# Estimates from a network trained on simulations for materials that may not exist

Within ML-HSE06 + SOC, In0.125Al0.875P/In0.25Ga0.75As0.4375Sb0.5625 on GaAs(110) (remark: this method failed a lab check) is found to have a hole barrier from the first layer into the second of -1.72 eV.